Output of a DFT surrogate for real and hypothetical materials.

Crystal	Symmetry	Case	Method	Remark	Trap depth Ec − Et (+1/0) [eV]
Dy2ZnSe4 (dysprosium zinc selenide)	Pnma, no. 62	selenium-on-zinc antisite defect (SeZn)	ML-HSE06	further charges may be stable; 4f levels left out	2.0
PrDy2ClO4	P213, no. 198	substitutional tellurium on the chlorine site (TeCl)	ML-r²SCAN+rVV10 with HSE06 band edges	further charges may be stable; 4f levels left out	4.0
ZnInAsTe	R3m, no. 160	indium-on-zinc antisite defect (InZn)	ML-r²SCAN+rVV10 with HSE06 band edges	further charges may be stable	0.0
In4AsP3	P-43m	As on In's site	ML-DD-RSH-CAM	further charges may be stable	0.2
ordered In0.5Ga0.5P	R3m, no. 160	substitutional germanium on the gallium site (GeGa)	ML-HSE06	further charges may be stable	0.0
Li2MgSi	P-43m	Zn on Mg's site	ML-r²SCAN with HSE06 band edges	further charges may be stable	0.5
BiAs3S6	Cm, no. 8	sulfur-on-arsenic antisite defect (SAs)	ML-r²SCAN+rVV10 with HSE06 band edges	further charges may be stable	0.9
SrSiN2	P21/c, no. 14	substitutional cerium on the strontium site (CeSr)	ML-HSE06	further charges may be stable	0.9
Sn(SeO4)F2	P4/n	S on F's site	ML-r²SCAN with HSE06 band edges	further charges may be stable	2.2
HgCd2Se2S	Cmc21	Nd on Cd's site	ML-r²SCAN+rVV10 with HSE06 band edges	further charges may be stable; 4f levels left out	0.0
Cd2ZnSe3 (cadmium zinc selenide)	Imm2, no. 44	selenium self-interstitial (Se_i)	ML-HSE06	further charges may be stable	1.4